Machine-learning estimates for possibly hypothetical materials (not calculations)

We ran ML-HSE06 hybrid DFT on ScAg5F8 (space group C2) and found that its estimated band gap is 2.6 eV.
We ran ML-HSE06 hybrid DFT on YMg2MnH8 (space group P21) and found that its estimated band gap is 2.4 eV.
When TaHfScO6 (space group P321) is calculated with ML-HSE06 hybrid DFT, the estimated band gap is 5.7 eV.
When ZnLiKH4 (space group P6_3) is calculated with ML-HSE06 hybrid DFT, the estimated band gap is 5.5 eV.
When CrMnTe6 (space group Immm) is calculated with ML-HSE06 hybrid DFT, the estimated band gap is 0.0 eV.
We ran ML-HSE06 hybrid DFT on ZrY2O5 (space group C2/m) and found that its estimated band gap is 5.2 eV.
When ordered Si0.875Sn0.125Se2 (space group I-42d) is calculated with ML-DD-r2SCANH with spin-orbit coupling, the estimated band gap is 3.1 eV.
We ran ML-HSE06 hybrid DFT on WNpRb2O6 (space group I422) and found that its estimated band gap is 2.2 eV.
We ran ML-HSE06 hybrid DFT on Sn2Gd3LiO9 (space group P-3m1) and found that its estimated band gap is 4.6 eV.
When Hg12Al2Mg3Te18 (space group P1) is calculated with ML-HSEsol, the estimated band gap is 0.9 eV.
We ran ML-HSE06 hybrid DFT on ReAsO2F8 (space group P2_1/c) and found that its estimated band gap is 5.5 eV.
When MnCaSrSe3 (space group Cmcm) is calculated with ML-HSE06 hybrid DFT, the estimated band gap is 2.8 eV.
We ran ML-HSE06 hybrid DFT on InRb4K2Br7Cl6 (space group P2) and found that its estimated band gap is 2.9 eV.
When Cs4PoO4 (space group P-1) is calculated with ML-HSE06 hybrid DFT, the estimated band gap is 3.2 eV.
We ran ML-HSE06 hybrid DFT on Cd4CuO5 (space group P2) and found that its estimated band gap is 1.2 eV.
When GeV5O12 (space group C2) is calculated with ML-HSE06 hybrid DFT, the estimated band gap is 1.8 eV.
When CaTiWO6 (space group P-31c) is calculated with ML-HSE06 hybrid DFT, the estimated band gap is 4.7 eV.
We ran ML-HSE06 hybrid DFT on Ba19O20 (space group P4/nnc) and found that its estimated band gap is 2.7 eV.
When PtMg2N2 (space group I4/mmm) is calculated with ML-HSE06 hybrid DFT, the estimated band gap is 0.0 eV.
We ran ML-HSE06 hybrid DFT on Tl3Pa4LiCs8Te16 (space group P1) and found that its estimated band gap is 1.6 eV.
When Cs6Si4Hg3O14 (space group C2/c) is calculated with ML-HSE06 hybrid DFT, the estimated band gap is 3.7 eV.
When AgCo(BF4)F2 (space group C2/c) is calculated with ML-HSE06 hybrid DFT, the estimated band gap is 4.4 eV.
When HgCaSSe (space group R3m) is calculated with ML-HSE06 hybrid DFT, the estimated band gap is 1.6 eV.
When Si3As4O14 (space group P2_1/c) is calculated with ML-HSE06 hybrid DFT, the estimated band gap is 6.1 eV.